C₁₀H₉N₃O₂ (space group P1̄) / ML-r²SCAN / universal anisotropy index A^U 6
Mg₇PtMo₁₆O₃₂ (space group P1) / ML-r²SCAN+U / universal anisotropy index A^U 0.7